Estimated by a model fitted to DFT

formula	theory	remark	result
film of orthorhombic BaAg2 (011) on cubic LuRh2 (111)	estimated r2SCAN+rVV10	-	ideal work of separation (W_sep) 2.32 J m⁻²
Ta(110) on BaWO4(001) (scheelite structure)	estimated r2SCAN+rVV10	this method failed a lab check: a work of adhesion's change between two substrates	separation work 1.68 J m⁻²
film of fcc Co (111) on monoclinic MgV2O6 (001)	estimated r2SCAN+rVV10	this method failed a lab check: work of separation	ideal work of separation (W_sep) 1.38 J m⁻²
film of tetragonal Cu2ZnSiTe4 (110) on sulvanite-type Cu3TaTe4 (110)	estimated r2SCAN+rVV10	-	ideal work of separation (W_sep) 0.58 J m⁻²